Output of a DFT surrogate for real and hypothetical materials (not first-principles results)

ML-r²SCAN+U gives cubic Fe<sub>3</sub>NaO<sub>12</sub>Sr<sub>4</sub> (space group Im-3m, #229) an intensity reflection coefficient at 450 nm of 30.7 %. ML-r²SCAN+U and HSE06 predicts that MnIn2WO8 (space group Cmmm) has an electronic polarisability of 19.8 Å³ per formula unit. ML-r2SCAN meta-GGA gives Ti3FeNi12 (space group P-6m2) a DOS at the Fermi level of 0.347 per eV per atom. ML-r²SCAN+U and HSE06 predicts that monoclinic CrCs<sub>4</sub>F<sub>14</sub>RhSn<sub>2</sub> (space group P2<sub>1</sub>, #4) has a below-bandgap Fresnel reflectance of 0.0520. ML-r²SCAN+rVV10 shifted to the HSE06 gap gives triclinic Ag<sub>2</sub>Cs<sub>2</sub>S<sub>3</sub>TeTi (space group P1, #1) an optical anisotropy Δn (589 nm) of 0.176. ML-r2SCAN meta-GGA predicts that Ta3Rh2B4 (space group Immm) has a cohesive energy of the solid of 7.38 eV atom⁻¹. ML-r2SCAN meta-GGA predicts that FePd9Ag2 (space group P4/mmm) has an unscreened plasma energy (minimum over polarisation directions) of 5.06 eV. ML-r2SCAN meta-GGA gives tetragonal HfRuZr<sub>2</sub> (space group P4/mmm, #123) a Fermi-level DOS including spin-orbit effects of 0.95 per eV per atom. ML-r²SCAN+rVV10 with HSE06 band edges gives TaGaO<sub>4</sub> (110) (I4<sub>1</sub>/amd) with a cubic Co<sub>2</sub>MnSn (110) overlayer (remark: this method failed a lab check) a p-SBH of 3.99 eV. ML-r²SCAN+SOC predicts that rhombohedral As<sub>2</sub>BaNa<sub>4</sub> (space group R-3m, #166) has a spin-splitting coefficient α<sub>VB</sub> of 0.0000 eV Å. ML-r²SCAN with HSE06 band edges predicts that interstitial Te in AgAlTe2 (space group I-42d) (in the growth that favours it most) (remark: further charges may be stable) has a ΔE<sub>f</sub>(q = +1) with the Fermi energy at the VBM of 1.69 eV. ML-r2SCAN meta-GGA predicts that tetragonal Mn<sub>8</sub>N (space group P4<sub>2</sub>/mnm, #136) has an elastic stiffness constant C<sub>12</sub> of 46 GPa. ML-r2SCAN meta-GGA gives monoclinic MnMo (space group Cm, #8) a ρλ of 16.6 ×10⁻¹⁶ Ω m². ML-r²SCAN shifted to the HSE06 gap+SOC predicts that trigonal MgNpO<sub>6</sub>Sc (space group P-31c, #163) has a direct absorption edge (α = 1 μm⁻¹) of 2.65 eV. ML-r2SCAN meta-GGA gives tetragonal BaLaZn<sub>2</sub> (space group P4/mmm, #123) an intensity reflection coefficient at 450 nm of 60.3 %. ML-r2SCAN meta-GGA gives orthorhombic Ag<sub>6</sub>SnZn (space group Amm2, #38) an absorptive part of the interband relative permittivity at 2 eV of 11.8. ML-r2SCAN meta-GGA gives MgIn2Si6Rh3 (space group Pnma) an absorptive part of the interband relative permittivity at 0.75 eV of 24.4. ML-r²SCAN+rVV10 and r²SCAN predicts that orthorhombic Ca<sub>2</sub>Se<sub>4</sub>Sn (space group Pnma, #62) has a polaron binding energy E<sub>p</sub> (holes) of 59 meV. ML-r2SCAN meta-GGA predicts that orthorhombic FeHgSn<sub>2</sub> (space group Aea2, #41) has an intensity reflection coefficient at 633 nm of 61.7 %. ML-r2SCAN meta-GGA predicts that hexagonal Co<sub>4</sub>CuLa (space group P-6m2, #187) has a R<sub>min</sub> at the reflectivity dip of 53.6 %. ML-r²SCAN+rVV10 gives triclinic CoGe<sub>18</sub>H<sub>18</sub>N<sub>4</sub>O<sub>6</sub> (space group P-1, #2) a Young's modulus of 29.2 GPa. ML-r²SCAN+rVV10 predicts that Y3TaSb2N2 (space group P-3m1) has a F<sub>vib</sub> including zero-point energy at 298 K of -9 meV atom⁻¹. ML-r²SCAN+rVV10 predicts that tetragonal BiMo<sub>2</sub>NNi (space group I-4m2, #119) has a R<sub>min</sub> at the reflectivity dip of 53.0 %. ML-r²SCAN+rVV10 with HSE06 band edges gives potassium-site iron in monoclinic As<sub>2</sub>BK<sub>3</sub> (space group C2/c, #15) (in the growth that favours it most) (remark: further charges may be stable) a ΔE<sub>f</sub>(q = +2) with the Fermi energy at the VBM of 2.84 eV. ML-r2SCAN meta-GGA gives tetragonal Ba<sub>2</sub>Ge<sub>3</sub>MnSn<sub>4</sub> (space group P-4m2, #115) a v<sub>m</sub> of 1.89 km s⁻¹. ML-r2SCAN meta-GGA gives hexagonal Au<sub>2</sub>MgSc<sub>3</sub>Zn<sub>10</sub> (space group P-62m, #189) a Pugh's ratio B/G of 2.43. ML-r2SCAN meta-GGA gives orthorhombic O<sub>6</sub>Sc<sub>2</sub>SiSr (space group Pnma, #62) an electron polaron coupling constant α of 4.9. ML-r²SCAN+rVV10 shifted to the HSE06 gap gives orthorhombic Br<sub>8</sub>Ca<sub>2</sub>SeSr<sub>2</sub>Te (space group P2<sub>1</sub>2<sub>1</sub>2, #18) a V-number of 8.8. ML-r2SCAN meta-GGA gives tetragonal Ge<sub>2</sub>O<sub>6</sub>Ti (space group P4<sub>2</sub>/mnm, #136) (at 300 K) a median group speed of heat-conducting phonon modes of 4.55 km s⁻¹. ML-r²SCAN+U and HSE06 predicts that triclinic Al<sub>9</sub>Co<sub>2</sub>O<sub>18</sub>Y (space group P1, #1) has a maximum squared thickness-shear coupling factor of 2.9 %. ML-r2SCAN meta-GGA predicts that Er3AgGeS7 (space group P63) has a highest longitudinal piezoelectric coefficient g of 196 mV m/N. ML-r²SCAN+rVV10 gives CsTl2AsPdS6 (space group I4/mcm) a ΔE(VB1–VB2) of 0.093 eV.